## La1 Mg2 N4 V1 (No. 31), at 300 K
ML-r²SCAN results
CV per unit volume: 2.2 MJ/(m³ K)

## Au9 Nb3 S4 Se8 (No. 3)
ML-r²SCAN+rVV10 results
vibrational energy at 0 K: 28 meV/atom

## ZrAl4Ge2 (P21)
ML-r²SCAN results
DOS(EF): 0.34 per eV per atom

## trigonal CaMg2Bi2(0001)/orthorhombic SrN6(001) interface
ML-r²SCAN+rVV10 results
minimum atom–atom distance between film and substrate: 2.1 Å